Estimated by a model fitted to DFT

[estimated hybrid DFT (HSE06)] 4H-CSi, vanadium interstitial defect paired with vanadium incorporated on the Si sublattice: complex binding energy (positive if bound) for (vanadium_Si–vanadium_i)[-] formed from vanadium_Si[-] + vanadium_i[0] = 1.39 eV
[ML-predicted HSE06] monoclinic HfO2, nearest-neighbour pair of Si occupying one Hf site and Li at an interstitial site (remark: shallow levels aren't counted): transition level above valence band (+1/0) = 4.52 eV